# Properties predicted by machine learning for possibly hypothetical materials (not simulated directly)

I-doped Ag at 400 K; ML-r2SCAN; ΔG$_{seg}$ at grain boundaries: -0.70 eV
Cl in Ta at 700 K; ML-r2SCAN; ΔG$_{seg}$ at grain boundaries: -1.92 eV
Cr-doped Ag at 850 K; ML-r2SCAN; ΔG$_{seg}$ at grain boundaries: -0.03 eV
Cr-doped Co at 700 K; ML-r2SCAN; ΔG$_{seg}$ at grain boundaries: -0.20 eV
Ni-doped Ir at 600 K; ML-r2SCAN; ΔG$_{seg}$ at grain boundaries: -0.22 eV
Au-doped Pt at 700 K; ML-r2SCAN; ΔG$_{seg}$ at grain boundaries: -0.15 eV
As-doped Rh at 600 K; ML-r2SCAN; ΔG$_{seg}$ at grain boundaries: -0.87 eV
B-doped Mo at 850 K; ML-r2SCAN; ΔG$_{seg}$ at grain boundaries: -2.90 eV
K in Ag at 450 K; ML-r2SCAN; ΔG$_{seg}$ at grain boundaries: -0.88 eV
Br-doped Pt at 850 K; ML-r2SCAN; ΔG$_{seg}$ at grain boundaries: -0.93 eV
Au-doped Ir at 400 K; ML-r2SCAN; ΔG$_{seg}$ at grain boundaries: -0.74 eV
Ga-doped Ag at 600 K; ML-r2SCAN; ΔG$_{seg}$ at grain boundaries: -0.19 eV
F-doped Mo at 400 K; ML-r2SCAN; ΔG$_{seg}$ at grain boundaries: -2.68 eV
Mg-doped Co at 900 K; ML-r2SCAN; ΔG$_{seg}$ at grain boundaries: -0.50 eV
Co in Mo at 500 K; ML-r2SCAN; ΔG$_{seg}$ at grain boundaries: -1.07 eV
Sn-doped Ta at 450 K; ML-r2SCAN; ΔG$_{seg}$ at grain boundaries: -0.46 eV
Zr in Mo at 600 K; ML-r2SCAN; ΔG$_{seg}$ at grain boundaries: -0.62 eV
S-doped Au at 750 K; ML-r2SCAN; ΔG$_{seg}$ at grain boundaries: -0.65 eV
Al in W at 800 K; ML-r2SCAN; ΔG$_{seg}$ at grain boundaries: -0.54 eV
Br-doped Al at 500 K; ML-r2SCAN; ΔG$_{seg}$ at grain boundaries: -1.64 eV
Zr-doped Au at 500 K; ML-r2SCAN; ΔG$_{seg}$ at grain boundaries: -0.21 eV
As-doped Au at 550 K; ML-r2SCAN; ΔG$_{seg}$ at grain boundaries: -0.39 eV
Ca-doped Pt at 550 K; ML-r2SCAN; ΔG$_{seg}$ at grain boundaries: -0.84 eV
Sb in Ag at 700 K; ML-r2SCAN; ΔG$_{seg}$ at grain boundaries: -0.16 eV
Pd in Mo at 500 K; ML-r2SCAN; ΔG$_{seg}$ at grain boundaries: -1.19 eV
Ir-doped Ni at 850 K; ML-r2SCAN; ΔG$_{seg}$ at grain boundaries: -0.20 eV
O-doped Cu at 650 K; ML-r2SCAN; ΔG$_{seg}$ at grain boundaries: -0.83 eV
Tl-doped Co at 450 K; ML-r2SCAN; ΔG$_{seg}$ at grain boundaries: -0.94 eV
Zn-doped Ir at 800 K; ML-r2SCAN; ΔG$_{seg}$ at grain boundaries: -0.30 eV
N-doped Ir at 500 K; ML-r2SCAN; ΔG$_{seg}$ at grain boundaries: -1.21 eV
Hf-doped Ni at 500 K; ML-r2SCAN; ΔG$_{seg}$ at grain boundaries: -0.90 eV
W-doped Pd at 400 K; ML-r2SCAN; ΔG$_{seg}$ at grain boundaries: -0.18 eV